## β-AlGaO3/β-(AlxGa1−x)2O3 (x = 0.375) heterostructure on β-AlIn0.25Ga0.75O3(−201)
an ML model of a dielectric-dependent hybrid + SOC results
remark: this method failed a lab check
conduction band offset E_c(second layer) − E_c(first layer): -0.25 eV

## PbTiO3/AgNbO3 heterostructure on KNbO3(001)
an ML model of a dielectric-dependent hybrid + SOC results
remark: this method failed a lab check
conduction band offset E_c(second layer) − E_c(first layer): -0.44 eV

## LaxY1−xScO3 (x = 0.5)/K0.5Ag0.5Nb0.75Sb0.25O3 heterostructure on SrHfO3(001)
an ML model of a dielectric-dependent hybrid + SOC results
remark: this method failed a lab check
conduction band offset E_c(second layer) − E_c(first layer): -3.06 eV

## β-Al0.25In0.5Ga1.25O3/β-(InxGa1−x)2O3 (x = 0.125) heterostructure on β-Al1.5In0.5O3(010)
an ML model of a dielectric-dependent hybrid + SOC results
remark: this method failed a lab check
conduction band offset E_c(second layer) − E_c(first layer): 0.07 eV

## β-In0.25Ga1.75O3/β-AlIn0.25Ga0.75O3 on β-Ga2O3(001)
an ML model of a dielectric-dependent hybrid + SOC results
remark: this method failed a lab check
conduction band offset E_c(second layer) − E_c(first layer): 0.69 eV

## β-Al0.5In0.5GaO3/β-Ga2O3 on β-Al0.5Ga1.5O3(−201)
an ML model of a dielectric-dependent hybrid + SOC results
remark: this method failed a lab check
conduction band offset E_c(second layer) − E_c(first layer): -0.03 eV

## β-Ga2O3/β-AlInxGa1−xO3 (x = 0.25) heterostructure on β-Al0.25Ga1.75O3(−201)
an ML model of a dielectric-dependent hybrid + SOC results
remark: this method failed a lab check
conduction band offset E_c(second layer) − E_c(first layer): 0.63 eV

## SrSnO3/AgTaxNb1−xO3 (x = 0.5) heterostructure on KTa0.5Nb0.5O3(001)
an ML model of a dielectric-dependent hybrid + SOC results
remark: this method failed a lab check
conduction band offset E_c(second layer) − E_c(first layer): -0.54 eV

## LaYO3/BaSnO3 heterostructure on BaSnO3(001)
an ML model of a dielectric-dependent hybrid + SOC results
remark: this method failed a lab check
conduction band offset E_c(second layer) − E_c(first layer): -4.04 eV

## BaTiO3/BiLuO3 heterostructure on AgNbO3(001)
an ML model of a dielectric-dependent hybrid + SOC results
remark: this method failed a lab check
conduction band offset E_c(second layer) − E_c(first layer): 1.41 eV

## SrZrO3/K0.5Ag0.5Ta0.75Sb0.25O3 heterostructure on PbZr0.25Ti0.75O3(001)
an ML model of a dielectric-dependent hybrid + SOC results
remark: this method failed a lab check
conduction band offset E_c(second layer) − E_c(first layer): -1.71 eV

## SrSnO3/CaSnO3 on Ba0.5Ca0.5Hf0.25Sn0.75O3(001)
an ML model of a dielectric-dependent hybrid + SOC results
remark: this method failed a lab check
conduction band offset E_c(second layer) − E_c(first layer): 0.21 eV

## Sr0.5Pb0.5Hf0.25Ti0.75O3/LaScO3 heterostructure on LaScO3(001)
an ML model of a dielectric-dependent hybrid + SOC results
remark: this method failed a lab check
conduction band offset E_c(second layer) − E_c(first layer): 2.59 eV

## CaZrxHf1−xO3 (x = 0.25)/YScO3 heterostructure on KTaO3(001)
an ML model of a dielectric-dependent hybrid + SOC results
remark: this method failed a lab check
conduction band offset E_c(second layer) − E_c(first layer): 0.65 eV

## KNbO3/Ba0.5Sr0.5Zr0.25Ti0.75O3 heterostructure on K0.5Ag0.5TaO3(001)
an ML model of a dielectric-dependent hybrid + SOC results
remark: this method failed a lab check
conduction band offset E_c(second layer) − E_c(first layer): 0.62 eV

## SrZrO3/KTaO3 heterostructure on NdScO3(001)
an ML model of a dielectric-dependent hybrid + SOC results
remark: this method failed a lab check
conduction band offset E_c(second layer) − E_c(first layer): -1.85 eV